{"compound": "Sn(PO4)F", "space_group": "Pnma", "method": "ML-DFT (r2SCAN)", "width of the widest forbidden frequency range between phonon bands [cm-1]": 286}